Task: estimate the ML-HSE06 result for V on Ti's site in Ca2TiO4 in Pnma (remark: further charges may be stable).
Answer: transition level ε(+/0) measured from the VBM 3.44 eV

Task: estimate the ML-HSE06 result for substitutional Ge on the P site in CdP$_{2}$ in P4$_{3}$2$_{1}$2, no. 96 (remark: further charges may be stable).
Answer: transition level ε(+/0) measured from the VBM 0.25 eV

Q: What does ML-r2SCAN+rVV10 with HSE06 band edges give for interstitial N in Ba$_{3}$SbN in Pm$\bar{3}$m, no. 221 (remark: further charges may be stable)?
A: The transition level ε(+/0) measured from the VBM is 0.56 eV.

Task: estimate the ML-r2SCAN+rVV10 with HSE06 band edges result for substitutional F on the O site in MoO$_{3}$ in P2$_{1}$/m, no. 11 (remark: further charges may be stable).
Answer: transition level ε(+/0) measured from the VBM 2.23 eV